Surrogate-model predictions

ML-predicted r2SCAN run on ZnS in F-43m, Ge_int^+4, zinc-blende finished: rate-limiting migration barrier = 1.82 eV
estimated r2SCAN run on GaSb, Pt on interstitial sites carrying total charge +1, zinc-blende finished: migration energy = 0.4 eV
estimated r2SCAN run on CaF2, mobile interstitial As with charge +3, fluorite-type finished: migration barrier = 2.05 eV
ML-predicted r2SCAN run on Y3Al5O12 in Ia-3d, Cr migration by the interstitial mechanism, garnet, charge +1 finished: migration enthalpy = 0.63 eV
ML-r2SCAN run on GaAs, Te on the As site paired with a As vacancy carrying total charge 0, zinc-blende finished: migration barrier = 2.94 eV
estimated r2SCAN run on SiC, 0 state of C-site In with an adjacent C vacancy, 3C finished: migration barrier = 6.35 eV
ML-r2SCAN run on orthorhombic Si2N2O, B interstitial with charge +1 finished: hopping barrier for long-range diffusion = 1.39 eV
estimated r2SCAN run on W, vacancy-assisted H on W sites (with V_W), bcc finished: activation energy for migration = 1.28 eV